Estimates for ideal, clean interfaces

Formula; Functional; Remark; Ideal work of separation [J/m²]
hexagonal Hf₅Si₃ (101̄0)/rhombohedral Ni₃S₂ (011̄2) interface; ML-predicted r2SCAN+rVV10; -; 4.1
R-3m MoB2(10-11) on Imm2 Cu2GeTe3(010); ML-predicted r2SCAN+rVV10; -; 2.11
monoclinic ZrTe₃ (001)/cubic BaSnO₃ (100) interface; ML-predicted r2SCAN+rVV10; this method failed a lab check: work of separation; 0.47
WC-type ZrTe (112̄0)/orthorhombic SrCaSi (001) interface; ML-predicted r2SCAN+rVV10; this method failed a lab check: work of separation; 0.95
orthorhombic CaTi₂O₄ (001)/tetragonal CoPt (001) interface; ML-predicted r2SCAN+rVV10; -; 2.79
P4/mmm CuAu(110) on P4/nmm SrTiN2(001); ML-predicted r2SCAN+rVV10; this method failed a lab check: work of separation; 1.11
hexagonal Pd₂Ge (101̄0)/cubic Tl₂PtCl₆ (100) interface; ML-predicted r2SCAN+rVV10; this method failed a lab check: work of separation; 0.72
hexagonal BN (0001)/hexagonal LaSeF (0001) interface; ML-predicted r2SCAN+rVV10; -; 0.27